| formula | method | remark | effective work function [eV] |
|---|---|---|---|
| SrRu/amorphous SiO2 gate stack | ML-DFT (r2SCAN) | a learned potential made the glass; this method failed a lab check | 2.91 |
| crystalline PtMoC2/amorphous HfO2 gate stack, with 2 O/nm² at the interface | ML-DFT (r2SCAN) | a learned potential made the glass; this method failed a lab check | 4.71 |